Crystal; Symmetry; System; Method; Remark; Result
orthorhombic CaY14HfOC15; Pmma, orthorhombic; -; ML-r²SCAN+rVV10; -; predicted electronic band gap 0.00 eV
MnPt (110) on top of K3P (10-10), fit 2; -; -; ML-r²SCAN+rVV10 with HSE06 band edges; this method failed a lab check; n-type barrier height 0.09 eV
P-62m TaN(10-10) on P63/mmc YCuO2(11-20); -; -; ML-r²SCAN+rVV10 with HSE06 band edges; this method failed a lab check; n-type barrier height 1.53 eV
K3Ag3Bi2; R-3m; Sn on Bi's site; ML-r²SCAN+rVV10 with HSE06 band edges; further charges may be stable; acceptor ionization energy (0/−1) 0.57 eV
a-Sr-Si-La-O-N (cation ratio Sr:Si:La = 45:35:20, N/(N+O) = 0.33); -; -; an ML model of a learned potential; -; dens. 4.39 g/cm^3
orthorhombic CrNiAs2; Pmn21, orthorhombic; (010) surface; ML-r2SCAN meta-GGA; -; surface energy 1.11 J m⁻²
orthorhombic GaY3N4; Pmn21, orthorhombic; N-on-Y antisite, in the growth that favours it most; ML-r²SCAN with HSE06 band edges; further charges may be stable; defect formation energy at mid-gap 6.14 eV
monoclinic Mg6Mn3Cr6As7O14; C2, monoclinic; -; ML-r²SCAN+U; -; G 56 GPa